Compound  Symmetry  System  Method  Remark  Formation energy at the VBM for charge state +1 [eV]
Cu2Al2Te3Se  C2  F on Te's site, in the growth that favours it most  ML-r2SCAN+rVV10 with HSE06 band edges  further charges may be stable  1.69